Surrogate-model predictions

Calculations on Zr<sub>i</sub> diffusion in α-quartz SiO<sub>2</sub> (q = +4) with ML-estimated r2SCAN yield a migration barrier of 1.05 eV.
Calculations on Cr migration by the interstitial mechanism in SnO (P4/nmm) (tetragonal, charge +3) with ML-r2SCAN yield a migration barrier of 1.01 eV.
Calculations on Fe<sub>i</sub> diffusion in ordered ferroelectric Hf<sub>0.5</sub>Zr<sub>0.5</sub>O<sub>2</sub> (q = +3) with estimated HSE06 yield a migration barrier of 2.58 eV.
With ML-estimated r2SCAN, we obtain for Hf<sub>i</sub> diffusion in diamond-cubic Si (q = +2) a migration barrier of 1.97 eV.
Calculations on C-vacancy-assisted migration of C-site Bi in 3C-SiC (q = 0) with ML-predicted r2SCAN yield a migration barrier of 5.74 eV.
Calculations on Si migration by the vacancy mechanism in ZnTe (F-43m) (zinc-blende, on Te's site, paired with a vacancy of Te, charge -2) with estimated HSE06 yield a migration barrier of 2.13 eV.
With estimated r2SCAN, we obtain for S<sub>i</sub> diffusion in zircon-type ZrSiO<sub>4</sub> (q = -2) a migration barrier of 0.36 eV.
Calculations on B-vacancy-assisted migration of B-site Mo in zinc-blende BAs (q = 0) with ML-estimated r2SCAN yield a migration barrier of 3.92 eV.